Values estimated by a neural network for possibly hypothetical materials (not simulated directly):

CoIr2Ga3 [P4/mmm] was studied in ML-DFT (r2SCAN), where its visible light transmittance of a 10 nm film equals 28.4 %.
Within ML-DFT (r2SCAN), La2ZrCo2 [I4mm] is found to have a visible light transmittance of a 10 nm film of 17.1 %.
Within ML-DFT (r2SCAN), TiNbSn [Cmcm] is found to have a visible light transmittance of a 10 nm film of 21.4 %.
Within ML-DFT (r2SCAN), Nb2MoIn [P4/mmm] is found to have a visible light transmittance of a 10 nm film of 13.8 %.
SrCa2Rh [Cmcm] was studied in ML-r2SCAN+rVV10, where its visible light transmittance of a 10 nm film equals 37.9 %.
Within ML-DFT (r2SCAN), Zn5GaCu4Ir2 [Pmmm] is found to have a visible light transmittance of a 10 nm film of 32.1 %.
YMg2CuAu4 [R-3m] was studied in ML-DFT (r2SCAN), where its visible light transmittance of a 10 nm film equals 30.3 %.
NbCo2Au [P4/mmm] was studied in ML-DFT (r2SCAN), where its visible light transmittance of a 10 nm film equals 10.2 %.